Machine-learning estimates, not calculations

| Crystal | Theory | Remark | Work of separation [J/m²] |
|---|---|---|---|
| tetragonal Ag2BaGeS4(110) covered by hexagonal Zn(10-10) | ML-estimated r2SCAN+rVV10 | this method failed a lab check: work of separation | 0.98 |
| cubic TiN(100) covered by tetragonal CoGa3(001) | ML-estimated r2SCAN+rVV10 | - | 1.86 |
| tetragonal MnIr(112) covered by bcc Mo(110) | ML-estimated r2SCAN+rVV10 | - | 4.56 |
| trigonal Pr2O2S(0001) covered by hexagonal Ti2GaC(0001) | ML-estimated r2SCAN+rVV10 | this method failed a lab check: work of separation | 2.19 |
| orthorhombic PbCl2(001) covered by orthorhombic Ba2ZnBi2(010) | ML-estimated r2SCAN+rVV10 | - | 0.54 |
| monoclinic Li3TaO4(001) covered by CrB-type NiB(010) | ML-estimated r2SCAN+rVV10 | this method failed a lab check: work of separation | 1.6 |
| PbFCl-type BaHBr(001) covered by hexagonal MnAs(10-10) | ML-estimated r2SCAN+rVV10 | this method failed a lab check: work of separation | 0.23 |
| orthorhombic BiInO3(010) covered by half-Heusler LiZnP(110) | ML-estimated r2SCAN+rVV10 | - | 1.3 |
| orthorhombic RuGa2(001) covered by monoclinic MoO2(100) | ML-estimated r2SCAN+rVV10 | this method failed a lab check: work of separation | 1.69 |
| tetragonal Ca2ZnN2(001) covered by tetragonal MoO2(001) | ML-estimated r2SCAN+rVV10 | this method failed a lab check: work of separation | 2.15 |
| tetragonal InGaP2(100) [zincblende (110)] covered by tetragonal BaTe2(112) | ML-estimated r2SCAN+rVV10 | - | 0.75 |
| cubic ZnS(110) covered by orthorhombic CuTe(001) | ML-estimated r2SCAN+rVV10 | this method failed a lab check: work of separation | 0.27 |
| hexagonal Sm(0001) covered by tetragonal FePt(001) | ML-estimated r2SCAN+rVV10 | - | 3.96 |
| P-6m2 WC(10-11) on P-43m Cu3TaSe4(110) | ML-estimated r2SCAN+rVV10 | this method failed a lab check: work of separation | 1.73 |
| Pnma LaInO3(100) on F-43m NbFeSb(110) | ML-estimated r2SCAN+rVV10 | - | 2.34 |
| hexagonal FeSn(0001) covered by cubic NdB6(111) | ML-estimated r2SCAN+rVV10 | - | 2.53 |
| Pm-3m ZrIr3(111) on Pm-3m SrTiO3(110) | ML-estimated r2SCAN+rVV10 | this method failed a lab check: work of separation | 1.58 |
| orthorhombic KNbO3(100) covered by orthorhombic Pb2OClF(010) | ML-estimated r2SCAN+rVV10 | - | 0.41 |
| CuAu(101) bonded to Li3PO4(010) | ML-estimated r2SCAN+rVV10 | this method failed a lab check: a work of adhesion's change between two substrates | 0.59 |
| tetragonal YB4(100) covered by AlB2-type YSi2(10-11) | ML-estimated r2SCAN+rVV10 | - | 2.17 |
| cubic InP(111)B covered by hexagonal TiB2(0001) | ML-estimated r2SCAN+rVV10 | this method failed a lab check: work of separation | 3.83 |
| CaCu5-type YCo5(11-21) covered by cubic PtSn2(110) | ML-estimated r2SCAN+rVV10 | - | 2.72 |
| hexagonal Nb3Se4(10-10) covered by monoclinic Ni3Sn4(20-1) | ML-estimated r2SCAN+rVV10 | - | 1.44 |
| cubic LaSb(100) covered by fcc Au(100) | ML-estimated r2SCAN+rVV10 | - | 1.81 |
| Pm-3m TbHg(111) on Pm-3m VRh3(111) | ML-estimated r2SCAN+rVV10 | - | 3.47 |
| rhombohedral SnSb2Te4(0001) covered by B2 HoRh(110) | ML-estimated r2SCAN+rVV10 | this method failed a lab check: work of separation | 1.63 |
| cubic InSb(100) covered by cubic CaSe(100) | ML-estimated r2SCAN+rVV10 | - | 0.39 |
| C15 YNi2(100) covered by monoclinic Nb2Se3(10-1) | ML-estimated r2SCAN+rVV10 | - | 1.81 |
| c-BN(111)B covered by trigonal MgBe2N2(0001) | ML-estimated r2SCAN+rVV10 | - | 3.93 |
| Fm-3m Pt(111) on P213 OsSi(100) | ML-estimated r2SCAN+rVV10 | this method failed a lab check: work of separation | 4.4 |
| pyrite-type PtAs2(110) covered by monoclinic TiS3(001) | ML-estimated r2SCAN+rVV10 | - | 0.53 |
| I4/mcm V5Si3(110) on Fm-3m Th(111) | ML-estimated r2SCAN+rVV10 | - | 3.28 |